Rough figures, taken from calculations and perturbed at random

Crystal & Symmetry & System & Theory & Remark & Result \\
\hline
monoclinic HfO2 & - & first-neighbour pair formed by Ba substituting for Hf and Mg on the Hf sublattice & approximate HSE06 & - & binding energy at E_F = mid-gap -0.12 eV \\
diamond cubic Si & Fd-3m & nearest-neighbor pair of an In atom occupying a Si site and As replacing a Si atom & approximate HSE06 & - & complex binding energy, As_Si(+1) + In_Si(-1) → As_Si–In_Si(0) 1.17 eV \\
InGaZnO4 & P2/m & Zn occupying one Ga site and a single Ga atom replacing Zn side by side, an ordered alloy & approximate HSE06 & - & binding energy when E_F lies at the valence band's top -0.23 eV \\
monoclinic ZrO2 & P21/c & complex of Ge at a Zr site and Mg in place of one Zr atom & approximate HSE06 & the host may rearrange around Ge_Zr–Mg_Zr(0) & binding energy in the neutral charge state 0.58 eV \\